According to ML-HSE06 + spin-orbit coupling, the In$_{0.5625}$Ga$_{0.4375}$As/CdS$_{0.75}$Se$_{0.25}$ interface on a (001) InP substrate (remark: this method failed a lab check) has a ΔE$_c$ (CdS$_{0.75}$Se$_{0.25}$ relative to In$_{0.5625}$Ga$_{0.4375}$As) of 0.07 eV. According to ML-HSE06 + spin-orbit coupling, the In$_{0.375}$Ga$_{0.625}$As/Ge interface on a (001) GaAs substrate (remark: this method failed a lab check) has a ΔE$_c$ (Ge relative to In$_{0.375}$Ga$_{0.625}$As) of 0.30 eV. At the ML-HSE06 + spin-orbit coupling level, the Al$_{0.5}$Ga$_{0.5}$As$_{0.25}$Sb$_{0.75}$/InP interface on a (110) InAs substrate (remark: this method failed a lab check) shows a ΔE$_c$ (InP relative to Al$_{0.5}$Ga$_{0.5}$As$_{0.25}$Sb$_{0.75}$) of -0.83 eV. According to ML-HSE06 + spin-orbit coupling, InAs0.125P0.4375Sb0.4375/Zn0.5625Cd0.4375S0.3125Se0.6875 on InP(001) (remark: this method failed a lab check) has a ΔE$_c$ (Zn$_{0.5625}$Cd$_{0.4375}$S$_{0.3125}$Se$_{0.6875}$ relative to InAs$_{0.125}$P$_{0.4375}$Sb$_{0.4375}$) of 0.07 eV. At the ML-HSE06 + spin-orbit coupling level, Al0.375Ga0.625As/ZnS0.6875Te0.3125 on GaP(001) (remark: this method failed a lab check) shows a ΔE$_c$ (ZnS$_{0.6875}$Te$_{0.3125}$ relative to Al$_{0.375}$Ga$_{0.625}$As) of -0.04 eV. At the ML-HSE06 + spin-orbit coupling level, the Cd$_{0.5}$Mg$_{0.5}$S$_{0.625}$Se$_{0.375}$/Al$_{0.9375}$Ga$_{0.0625}$As$_{0.5625}$P$_{0.4375}$ interface on a (001) GaAs$_{0.3125}$P$_{0.6875}$ substrate (remark: this method failed a lab check) shows a ΔE$_c$ (Al$_{0.9375}$Ga$_{0.0625}$As$_{0.5625}$P$_{0.4375}$ relative to Cd$_{0.5}$Mg$_{0.5}$S$_{0.625}$Se$_{0.375}$) of 0.21 eV. At the ML-HSE06 + spin-orbit coupling level, the GaAs/Al$_{0.1875}$Ga$_{0.8125}$P interface on a (001) GaP substrate (remark: this method failed a lab check) shows a ΔE$_c$ (Al$_{0.1875}$Ga$_{0.8125}$P relative to GaAs) of -0.03 eV. At the ML-HSE06 + spin-orbit coupling level, In0.5625Ga0.4375As0.875P0.125/GaP0.6875Sb0.3125 on In0.625Al0.375As(001) (remark: this method failed a lab check) shows a ΔE$_c$ (GaP$_{0.6875}$Sb$_{0.3125}$ relative to In$_{0.5625}$Ga$_{0.4375}$As$_{0.875}$P$_{0.125}$) of 0.50 eV. At the ML-HSE06 + spin-orbit coupling level, the In$_{0.5}$Al$_{0.5}$As$_{0.625}$P$_{0.375}$/Zn$_{0.5}$Cd$_{0.5}$Se interface on a (001) InP substrate (remark: this method failed a lab check) shows a ΔE$_c$ (Zn$_{0.5}$Cd$_{0.5}$Se relative to In$_{0.5}$Al$_{0.5}$As$_{0.625}$P$_{0.375}$) of -0.49 eV. At the ML-HSE06 + spin-orbit coupling level, the Al$_{0.5}$Ga$_{0.5}$As$_{0.8125}$Sb$_{0.1875}$/Hg$_{0.125}$Mg$_{0.875}$S$_{0.625}$Te$_{0.375}$ interface on a (110) InAs substrate (remark: this method failed a lab check) shows a ΔE$_c$ (Hg$_{0.125}$Mg$_{0.875}$S$_{0.625}$Te$_{0.375}$ relative to Al$_{0.5}$Ga$_{0.5}$As$_{0.8125}$Sb$_{0.1875}$) of 0.29 eV. According to ML-HSE06 + spin-orbit coupling, GaAs0.1875Sb0.8125/In0.75Ga0.25As on InP(110) (remark: this method failed a lab check) has a ΔE$_c$ (In$_{0.75}$Ga$_{0.25}$As relative to GaAs$_{0.1875}$Sb$_{0.8125}$) of -0.76 eV. According to ML-HSE06 + spin-orbit coupling, InAs0.625P0.375/InAs on In0.625Al0.375As(001) (remark: this method failed a lab check) has a ΔE$_c$ (InAs relative to InAs$_{0.625}$P$_{0.375}$) of -0.18 eV.